Learned estimates of DFT results for known or invented materials (not first-principles results):

ML-HSE06 + spin-orbit coupling predicts that GaAs0.5P0.5/In0.1875Al0.8125As0.6875Sb0.3125 on AlAs(001) (remark: this method failed a lab check) has a hole barrier from the first layer into the second of -0.30 eV.
ML-DFT-r2SCAN gives LaMg3Rh4 (space group P4/mmm) a formation energy of -0.49 eV per atom.
an ML model of a dielectric-dependent hybrid + spin-orbit coupling predicts that K0.5Ag0.5NbO3/Sr0.5Ca0.5Zr0.5Ti0.5O3 on BiSc0.75Lu0.25O3(001) (remark: this method failed a lab check) has a hole barrier from the first layer into the second of 0.62 eV.
ML-r2SCAN+rVV10 predicts that amorphous zirconium niobium oxide (Zr0.96Nb0.04O2.02) (remark: a learned potential made the glass) has a Young's modulus of 139 GPa.
ML-RPBE gives a (201)-oriented tetragonal Sr3Dy6Os8Au4 surface (space group P-421m, No. 113) an adsorption energy of CO by RPBE of -2.14 eV.
ML-DFT-HSE06 gives Na2ZnSnTe4 (space group I-4) a formation energy of -0.62 eV per atom.
ML-DFT-r2SCAN predicts that a (010)-oriented orthorhombic Ca2Nb2S7 surface (space group Cmc21, No. 36) (from the bulk band edges) has an ionization energy of 6.10 eV.
ML-DFT-r2SCAN gives a (10-1)-oriented monoclinic La2Al2Ge3 surface (space group C2/m, No. 12) a work function of 3.51 eV.